Surrogate-model predictions for known or invented materials.

[ML-r2SCAN+rVV10] Bi (0001) deposited on LiNbO₃ (112̄0) (lithium niobate type) (remark: this method failed a lab check): ideal work of separation (W_sep) = 0.31 J m⁻²
[ML-r2SCAN+rVV10] RuAl (110) deposited on NbO (110) (niobium monoxide type) (remark: this method failed a lab check): ideal work of separation (W_sep) = 3.35 J m⁻²
[ML-r2SCAN+rVV10] Au (001) deposited on CuAlO₂ (011̄2) (delafossite type) (remark: this method failed a lab check): ideal work of separation (W_sep) = 0.99 J m⁻²
[ML-r2SCAN+rVV10] Mo (110) deposited on SiC (101̄0) (4H structure) (remark: this method failed a lab check): ideal work of separation (W_sep) = 4.08 J m⁻²
[ML-r2SCAN+rVV10] CuPd (110) deposited on Ti-terminated Ti₅Si₃ (0001) (Mn5Si3 type) (remark: this method failed a lab check): ideal work of separation (W_sep) = 3.96 J m⁻²
[ML-r2SCAN+rVV10] Pt(111) on TaN(11−20) (ε-TaN structure) (remark: this method failed a lab check): ideal work of separation (W_sep) = 2.63 J m⁻²
[ML-r2SCAN+rVV10] Ta(110) on Y2Si2O7(110) (thortveitite structure) (remark: this method failed a lab check): ideal work of separation (W_sep) = 1.49 J m⁻²
[ML-r2SCAN+rVV10] Pd(001) on YTaO4(−111) (M′-fergusonite structure) (remark: this method failed a lab check): ideal work of separation (W_sep) = 1.12 J m⁻²
[ML-r2SCAN+rVV10] Ag(111) on YPO4(100) (zircon structure) (remark: this method failed a lab check): ideal work of separation (W_sep) = 0.62 J m⁻²
[ML-r2SCAN+rVV10] Sr(111) on TaSi2(10−11) (C40 structure) (remark: this method failed a lab check): ideal work of separation (W_sep) = 2.01 J m⁻²
[ML-r2SCAN+rVV10] Ti(0001) on MgAl2O4(001) (spinel structure) (remark: this method failed a lab check): ideal work of separation (W_sep) = 1.48 J m⁻²
[ML-r2SCAN+rVV10] Sr(111) on TiSi2(001) (C49 structure) (remark: this method failed a lab check): ideal work of separation (W_sep) = 1.73 J m⁻²
[ML-r2SCAN+rVV10] Mo(110) on ReB2(11−20) (rhenium diboride structure) (remark: this method failed a lab check): ideal work of separation (W_sep) = 5.67 J m⁻²
[ML-r2SCAN+rVV10] Ni (111) deposited on B-terminated ZrB₂ (0001) (aluminium diboride type) (remark: this method failed a lab check): ideal work of separation (W_sep) = 5.27 J m⁻²
[ML-r2SCAN+rVV10] Pt (111) deposited on ZrO2-terminated BaZrO₃ (001) (cubic perovskite type) (remark: this method failed a lab check): ideal work of separation (W_sep) = 1.37 J m⁻²
[ML-r2SCAN+rVV10] Cu₃Au (111) deposited on Hf-terminated SrHfO₃ (101) (orthorhombic perovskite type) (remark: this method failed a lab check): ideal work of separation (W_sep) = 1.21 J m⁻²
[ML-r2SCAN+rVV10] Pt(001) on Mo2B(101) (CuAl2 structure) (remark: this method failed a lab check): ideal work of separation (W_sep) = 5.25 J m⁻²
[ML-r2SCAN+rVV10] Pd (001) deposited on Mo-terminated Mo₂B (001) (CuAl2 type) (remark: this method failed a lab check): ideal work of separation (W_sep) = 5.30 J m⁻²
[ML-r2SCAN+rVV10] Al (111) deposited on ZrC (001) (rock salt type) (remark: this method failed a lab check): ideal work of separation (W_sep) = 2.09 J m⁻²
[ML-r2SCAN+rVV10] Rh (001) deposited on B-terminated ZrB₂ (0001) (aluminium diboride type) (remark: this method failed a lab check): ideal work of separation (W_sep) = 5.79 J m⁻²
[ML-r2SCAN+rVV10] Sc (0001) deposited on TaN (001) (rock salt structure) (remark: this method failed a lab check): ideal work of separation (W_sep) = 3.44 J m⁻²
[ML-r2SCAN+rVV10] Nb (110) deposited on N-terminated MoN (112̄0) (δ-MoN type) (remark: this method failed a lab check): ideal work of separation (W_sep) = 4.17 J m⁻²
[ML-r2SCAN+rVV10] Pt₃Sn (111) deposited on Ta₃N₅ (110) (pseudobrookite type) (remark: this method failed a lab check): ideal work of separation (W_sep) = 1.56 J m⁻²
[ML-r2SCAN+rVV10] Fe (110) deposited on LaGaO₃ (010) (orthorhombic perovskite type) (remark: this method failed a lab check): ideal work of separation (W_sep) = 2.73 J m⁻²